Machine-learning estimates, not calculations

estimated r2SCAN+rVV10 predicts that a Mo2B (211) [I4/mcm]/CaSe (100) [Fm-3m] junction (remark: this method failed a lab check: work of separation) has a work of separation of 1.4 J/m².
estimated r2SCAN+rVV10 predicts that V (110) bonded to YB2 (10−11) (aluminium diboride structure) (remark: this method has passed no lab check, and failed one on pairs that react) has a work of separation of 3.7 J/m².
estimated r2SCAN+rVV10 predicts that a SnF3 (100) [Fm-3m]/CaTe (100) [Fm-3m] junction has a work of separation of 0.6 J/m².
estimated r2SCAN+rVV10 gives Im-3m Ta(110) on P63/mcm Zr5Si3(10-11) a work of separation of 3.7 J/m².
estimated r2SCAN+rVV10 gives a Co2FeGa (100) [Fm-3m]/WC (10-10) [P-6m2] junction a work of separation of 5.3 J/m².
estimated r2SCAN+rVV10 predicts that a ScRh3 (100) [Pm-3m]/YB12 (110) [Fm-3m] junction has a work of separation of 4.8 J/m².
estimated r2SCAN+rVV10 gives Ni(001) on Ti-ended CaTiO3(010) (orthorhombic perovskite structure) (remark: this method failed a lab check: a work of adhesion's change between two substrates) a work of separation of 1.8 J/m².
estimated r2SCAN+rVV10 predicts that Sn (100) bonded to Ti-terminated Ti2AlC (0001) (211 MAX structure) (remark: this method has passed no lab check, and failed one on pairs that react) has a work of separation of 3.4 J/m².
estimated r2SCAN+rVV10 gives a Mo3Al2C (110) [P4_132]/Pt3Te4 (0001) [R-3m] junction a work of separation of 1.6 J/m².
estimated r2SCAN+rVV10 gives P4/mmm MnPt(101) on Pnma InSbS3(001) (remark: this method failed a lab check: work of separation) a work of separation of 1.4 J/m².
estimated r2SCAN+rVV10 gives I4/mcm Co2B(101) on P-6m2 ZrTe(11-20) a work of separation of 2.7 J/m².
estimated r2SCAN+rVV10 gives a TaN (10-11) [P-6m2]/Ru2Si (001) [Pnma] junction a work of separation of 4.5 J/m².